# Output of a DFT surrogate for real and hypothetical materials

We ran ML-DFT (r2SCAN) on RhCuNaF6(100) surface (P42nm) (from the bulk band edges) and found that its VBM depth below vacuum is 7.02 eV.
We ran ML-hybrid DFT (HSE06) on MgGeI6(0001) surface (R-3) (from the bulk band edges) and found that its VBM depth below vacuum is 6.72 eV.
When monoclinic calcium pyroniobate(100) surface (from the bulk band edges) is calculated with ML-hybrid DFT (HSE06), the VBM depth below vacuum is 7.21 eV.
When KCd3Cl7·4H2O(30-1) surface (P21/m) (from the bulk band edges) is calculated with ML-hybrid DFT (HSE06), the VBM depth below vacuum is 8.06 eV.
We ran ML-hybrid DFT (HSE06) on Rb6Na2SiSn2Ge3Pb2(10-1) surface (C2/m) (from the bulk band edges) and found that its VBM depth below vacuum is 2.47 eV.
When Hf6LaN9(001) surface (Cmcm) (from the bulk band edges) is calculated with ML-hybrid DFT (HSE06), the VBM depth below vacuum is 4.32 eV.
We ran ML-hybrid DFT (HSE06) on the (110) surface of LiGaTiO4 (Imma) (from the bulk band edges) and found that its VBM depth below vacuum is 7.36 eV.
We ran ML-hybrid DFT (HSE06) on H27C16N9O15(10-10) surface (R3m) (from the bulk band edges) and found that its VBM depth below vacuum is 7.22 eV.
When the (010) surface of CsKPdTe2 (Imm2) (from the bulk band edges) is calculated with ML-DFT (r2SCAN), the VBM depth below vacuum is 3.81 eV.
We ran ML-DFT (r2SCAN) on Zr3Sr2O8(11-1) surface (C2/m) (from the bulk band edges) and found that its VBM depth below vacuum is 6.32 eV.
We ran ML-hybrid DFT (HSE06) on the (-111) surface plane of CaSnO3 (calcium tin oxide) (P-1) (from the bulk band edges) and found that its VBM depth below vacuum is 7.23 eV.
When the (011) surface plane of Ti(NO3)4 (titanium nitrate) (P21/c) (from the bulk band edges) is calculated with ML-hybrid DFT (HSE06), the VBM depth below vacuum is 9.75 eV.
When zinc-blende ZnTe(110) surface (from the bulk band edges) is calculated with ML-hybrid DFT (HSE06), the VBM depth below vacuum is 5.63 eV.
When Al2GeTe(110) surface (I-42d) (from the bulk band edges) is calculated with ML-hybrid DFT (HSE06), the VBM depth below vacuum is 5.22 eV.
We ran ML-DFT (r2SCAN) on the (100) surface plane of CsNbO3 (caesium niobate) (Amm2) (from the bulk band edges) and found that its VBM depth below vacuum is 3.89 eV.
We ran ML-r2SCAN+U on Cu3B2O6(01-4) surface (P-1) (from the bulk band edges) and found that its VBM depth below vacuum is 6.17 eV.
When MgCaSrSbAs(130) surface (Cmc21) (from the bulk band edges) is calculated with ML-hybrid DFT (HSE06), the VBM depth below vacuum is 3.56 eV.
When TiLi11P5(110) surface (Cm) (from the bulk band edges) is calculated with ML-r2SCAN+rVV10, the VBM depth below vacuum is 3.50 eV.
When Na3HSe2O8(20-1) surface (C2/c) (from the bulk band edges) is calculated with ML-DFT (r2SCAN), the VBM depth below vacuum is 7.69 eV.
When Sc2GeO5(010) surface (Cmcm) (from the bulk band edges) is calculated with ML-hybrid DFT (HSE06), the VBM depth below vacuum is 8.76 eV.
When Y2CaF8(111) surface (P4/mmm) (from the bulk band edges) is calculated with ML-DFT (r2SCAN), the VBM depth below vacuum is 9.03 eV.
When the (101) surface of TbInZrS5 (Pnma) (from the bulk band edges) is calculated with ML-r2SCAN+rVV10 (remark: 4f levels left out), the VBM depth below vacuum is 5.96 eV.
We ran ML-DFT (r2SCAN) on the (112) surface of Rb2PbZnS4 (I-42m) (from the bulk band edges) and found that its VBM depth below vacuum is 5.41 eV.
When ZrZnN2(101) surface (I-42d) (from the bulk band edges) is calculated with ML-hybrid DFT (HSE06), the VBM depth below vacuum is 5.66 eV.